At the ML-r2SCAN level, amorphous Zr69Ta18Ba13 oxide (remark: a learned potential made the glass) shows a total dielectric constant (electronic + ionic) of 21.0.
According to ML-r²SCAN+rVV10 with HSE06 band edges, a fcc Co (111)/AlN (10-10) stack (remark: this method failed a lab check) has a φ_Bn of 3.00 eV.
According to ML-HSE06, La3Si2O [C2/c] has a predicted VBM–CBM gap of 0.00 eV.
At the ML-r²SCAN+rVV10 level, Sr9As4S15 [R3m] shows an average electron effective mass of 0.98 m₀.